Machine-learning estimates, not calculations

{"formula": "CuAu₃(100) (Pm3̄m) grown on NdTe(100) (Fm3̄m)", "xc": "estimated r2SCAN+rVV10", "ideal work of separation (W_sep) [J m⁻²]": 1.72}
{"formula": "ScAs(100) (Fm3̄m) grown on CaGeN₂(001) (I4̄2d)", "xc": "estimated r2SCAN+rVV10", "remark": "this method failed a lab check: work of separation", "ideal work of separation (W_sep) [J m⁻²]": 1.8}
{"formula": "Fm-3m Co(110) on I41/amd ThCl4(101)", "xc": "estimated r2SCAN+rVV10", "remark": "this method failed a lab check: work of separation", "ideal work of separation (W_sep) [J m⁻²]": 0.99}
{"formula": "Pm-3m LaB6(111) on P-3m1 CaI2(0001)", "xc": "estimated r2SCAN+rVV10", "remark": "this method failed a lab check: work of separation", "ideal work of separation (W_sep) [J m⁻²]": 0.27}
{"formula": "Fm-3m Au(111) on Im-3m Cs(110)", "xc": "estimated r2SCAN+rVV10", "ideal work of separation (W_sep) [J m⁻²]": 1.13}
{"formula": "Nb(100) (Im3̄m) grown on WN(101̄0) (P6̄m2)", "xc": "estimated r2SCAN+rVV10", "ideal work of separation (W_sep) [J m⁻²]": 3.83}
{"formula": "KYS₂(101̄4) (R3̄m) grown on BaTiO₃(210) (P4mm)", "xc": "estimated r2SCAN+rVV10", "ideal work of separation (W_sep) [J m⁻²]": 1.43}
{"formula": "Pmn21 WTe2(001) on Pm-3m LaPb3(111)", "xc": "estimated r2SCAN+rVV10", "ideal work of separation (W_sep) [J m⁻²]": 0.57}